Estimates from a network trained on simulations.

We ran ML-r2SCAN on TiRh4Zn2Ga (P4/mmm) and found that its elastic constant (C11) is 344 GPa. When BiRhSe (P2₁3, no. 198) is calculated with ML-r2SCAN, the mean longitudinal polar phonon is 19.8 meV.